{"formula": "non-crystalline (SiO2)0.489(SrO)0.234(MgO)0.213(Sc2O3)0.064", "xc": "an ML model of a learned potential", "density [g/cm³]": 3.20}
{"formula": "Pb(001) on SrMoO4(001) (scheelite structure)", "xc": "ML-r2SCAN+rVV10", "remark": "this method failed a lab check", "work of separation [J m-2]": 0.31}
{"formula": "ScNiSb(110) [F-43m] on CuInS2(110) [I-42d]", "xc": "ML-r2SCAN+rVV10 with HSE06 band edges", "band offset VBM(film) − VBM(substrate) [eV]": 0.91}
{"formula": "Pr2O2(CN2)", "sg": "P-3m1", "xc": "ML-r2SCAN meta-GGA", "ε(0)": 11.1}
{"formula": "(1 0 0)-oriented cubic ZnW3O10 surface", "sg": "Pm-3n, no. 223", "xc": "ML-r2SCAN meta-GGA", "surface energy per unit area [J m-2]": 0.43}
{"formula": "LaPt2/InP(110) Schottky contact", "xc": "ML-r2SCAN meta-GGA", "specific interface energy γi [J m-2]": 0.12}
{"formula": "rhombohedral strontium aluminate (SrAl2O4)", "sg": "R-3m, no. 166", "xc": "ML-r2SCAN meta-GGA", "B0 [GPa]": 93}
{"formula": "Cu(110) [Fm-3m] on NbO2(101) [I4_1/a]", "xc": "ML-r2SCAN+rVV10", "remark": "this method failed a lab check", "work of separation [J m-2]": 1.44}